# ML estimates for possibly hypothetical materials (not calculations)

## V3KF7 (vanadium potassium fluoride) in No. 131
ML-r2SCAN+U results
bulk modulus B_0: 70 GPa

## CaGe2B6 in No. 160
ML-DFT-r2SCAN results
bulk modulus B_0: 130 GPa

## Zr3CoIn2N (zirconium cobalt indium nitride) in No. 227
ML-DFT-r2SCAN results
bulk modulus B_0: 139 GPa

## HfInCu10Ir2 intermetallic in No. 8
ML-DFT-r2SCAN results
bulk modulus B_0: 176 GPa